Properties predicted by machine learning for real and hypothetical materials

With ML-r2SCAN+rVV10 with HSE06 band edges, we obtain for P-3m1 lanthanum oxide (0001)/P4/nmm barium hydride bromide (001) a valence offset (film less substrate) of -0.5 eV.
Calculations on Pmc21 ScAlN2(010) [wurtzite (10-10)] on I-42d SiO2(101) with ML-r2SCAN+rVV10 with HSE06 band edges yield a valence offset (film less substrate) of 2.9 eV.
With ML-r2SCAN+rVV10 with HSE06 band edges, we obtain for F-43m cadmium sulfide (111)A/P6_3/mmc molybdenum ditelluride (0001) a valence offset (film less substrate) of -0.4 eV.
With ML-r2SCAN+rVV10 with HSE06 band edges, we obtain for R-3m KDyS2(10-14)/C2/c bismuth vanadate (010) (remark: 4f levels left out) a valence offset (film less substrate) of 1.6 eV.